## ZnAs2(001) (P4_32_12)/SrBr2(001) (P4/n) heterointerface
ML-r2SCAN+rVV10 with HSE06 band edges results
valence offset (film less substrate): 2.28 eV